Compound; Symmetry; Theory; High-frequency dielectric constant ε_∞
CaLaAgSe3; Pnma; ML-DFT (r2SCAN); 6.98
CsZn(CO3)F; P-62m, #189; ML-hybrid DFT (HSE06); 2.49